Surrogate-model predictions (not calculations):

VFeNi (space group I4mm) | ML-r2SCAN | minimum reflectance of the dip: 54 %
Ca4Sn9RhF42 (space group P-1) | ML-r2SCAN shifted to the HSE06 gap | birefringence in the long-wavelength limit: 0.023
Ca2YCu2 (space group P4/mbm) | ML-r2SCAN | average interband ε₂ between 800 and 2500 nm: 40
NaBaCdInS4 (space group P2/m) | ML-r2SCAN+rVV10 | volume per atom: 25 Å3/atom
Sc2SeS2 (space group Cc), Se on the Sc site (SeSc), at the allowed chemical potentials that minimize its formation energy | ML-r2SCAN+rVV10 with HSE06 band edges (remark: further charges may be stable) | formation energy at the VBM for charge state 0: 2.1 eV
lutetium orthoniobate (LuNbO4) (space group C2/c), Ag in an interstitial position (Ag_i) | ML-r2SCAN, against HSE06's band edges | ionization energy of the deepest defect level, measured from the nearer band edge: 1.6 eV
NaAgH2 (space group R-3m) | ML-DD-r2SCANH with spin-orbit coupling | Eg^dir − Eg (DD-r2SCANH): 0.55 eV
Lu8TeS3 (space group I4/mmm) | ML-r2SCAN+rVV10 | best-axis ρλ: 24 ×10⁻¹⁶ Ω m²